Surrogate-model predictions for possibly hypothetical materials (not calculations):

thallium(I) sulfide (Tl2S) (#166)
functional: ML-HSEsol
formation energy per atom: -0.32 eV atom⁻¹